Surrogate-model predictions

crystal	space group	system	functional	remark	result
InP	-	As(P)-V(P) complex	estimated HSE06 hybrid DFT	-	binding energy (energy released on pairing) for (As(P)–V(P))′ formed from As(P)× + V(P)′ 0.23 eV
GaN	-	Ba(Ga)-Si(Ga) complex	ML-estimated HSE06 hybrid DFT	shallow levels aren't counted	trap level Et − Ev (0/1+) 0.74 eV
monoclinic HfO2	-	N(O)-N(O) complex	ML-predicted HSE06 hybrid DFT	shallow levels aren't counted	trap level Et − Ev (2+/3+) 2.03 eV
bixbyite In2O3	-	Ba(In)-Y(In) complex	surrogate HSE06 hybrid DFT	-	binding energy (energy released on pairing) for (Ba(In)–Y(In))′ formed from Ba(In)′ + Y(In)× 0.02 eV
ordered zinc-blende In0.5Ga0.5As	-	Al interstitial migration, q=+1	ML-r2SCAN meta-GGA	-	migration barrier 0.93 eV
θ-Al2O3	C2/m	Re(Al)-Ti(Al) complex	ML-HSE06 hybrid DFT	-	binding energy (energy released on pairing) for Fermi energy at the conduction band edge 0.02 eV
rutile TiO2	P42/mnm	Ga on Ti's site next to Se on O's site	surrogate HSE06 hybrid DFT	-	binding energy (energy released on pairing) for (Ga(Ti)–Se(O))••••• formed from Ga(Ti)• + Se(O)•••• 1.13 eV
MgO	-	P(Mg)-P(O) complex	estimated HSE06 hybrid DFT	-	binding energy (energy released on pairing) for (P(Mg)–P(O))′′ formed from P(Mg)′ + P(O)′ 1.64 eV
cubic BAs	F-43m	Ag(B)-V(B) complex	ML-predicted HSE06 hybrid DFT	-	binding energy (energy released on pairing) for (Ag(B)–V(B))′′′ formed from Ag(B)′ + V(B)′′ 0.6 eV
HfSiO4	I41/amd	Ga on Si's site next to P on O's site	surrogate HSE06 hybrid DFT	-	binding energy (energy released on pairing) for neutral pair from neutral constituents 3.06 eV
4H-SiC	P63mc	B(C)-Cu(i) complex	ML-predicted HSE06 hybrid DFT	-	binding energy (energy released on pairing) for neutral pair from neutral constituents 3.32 eV
monoclinic ZrO2	P21/c	Re on Zr's site next to Si on Zr's site	ML-estimated HSE06 hybrid DFT	shallow levels aren't counted	trap level Et − Ev (3+/4+) 0.05 eV
rhombohedral LaAlO3	R-3c	C(Al)-C(i) complex	ML-estimated HSE06 hybrid DFT	-	binding energy (energy released on pairing) for neutral pair from neutral constituents 3.74 eV
tetragonal SrTiO3	I4/mcm	F(O)-W(Ti) complex	estimated HSE06 hybrid DFT	shallow levels aren't counted	trap level Et − Ev (1+/2+) 3.21 eV
cubic Y2O3	Ia-3	Sb on Y's site next to Zr on Y's site	surrogate HSE06 hybrid DFT	-	binding energy (energy released on pairing) for neutral pair from neutral constituents 0.78 eV
monoclinic Ga2O3	-	Be(Ga)-K(Ga) complex	ML-estimated HSE06 hybrid DFT	-	binding energy (energy released on pairing) for Fermi energy at mid-gap 0.12 eV
zinc-blende SiGe	F-43m	C on Si's site next to interstitial Ni, an ordered alloy	surrogate HSE06 hybrid DFT	-	binding energy (energy released on pairing) for (C(Si)–Ni(i))× formed from C(Si)× + Ni(i)× 0.2 eV
Si2N2O	Cmc21	Se migration by the vacancy mechanism, orthorhombic, on N's site, paired with a vacancy of N, charge 0	surrogate r2SCAN meta-GGA	-	migration barrier 4.69 eV
rutile SnO2	-	V(Sn)-Cu(i) complex	ML-HSE06 hybrid DFT	-	binding energy (energy released on pairing) for (V(Sn)–Cu(i))′′ formed from V(Sn)′′′ + Cu(i)• 4.47 eV
cubic Sc2O3	-	F(O)-Li(Sc) complex	estimated HSE06 hybrid DFT	-	binding energy (energy released on pairing) for neutral pair from neutral constituents 4.91 eV
alpha-quartz SiO2	P3221	As(Si)-Hf(Si) complex	ML-estimated HSE06 hybrid DFT	-	binding energy (energy released on pairing) for (As(Si)–Hf(Si))• formed from As(Si)• + Hf(Si)× 0.26 eV
ZnO	-	Cr interstitial migration, q=0	surrogate HSE06 hybrid DFT	-	migration barrier 0.98 eV
CdTe	-	Sr(Cd)-F(i) complex	surrogate HSE06 hybrid DFT	shallow levels aren't counted	trap level Et − Ev (1−/1+) 0.2 eV
Si	-	H(i)-Ni(i) complex	ML-estimated HSE06 hybrid DFT	-	binding energy (energy released on pairing) for (H(i)–Ni(i))′ formed from H(i)′ + Ni(i)× 0.6 eV